Surrogate-model predictions

monoclinic HfO2, Sn on Hf's site next to interstitial H
functional: ML-predicted HSE06
binding energy of the complex formed via Sn_Hf(0) + H_i(+1) → Sn_Hf–H_i(+1): 0.1 eV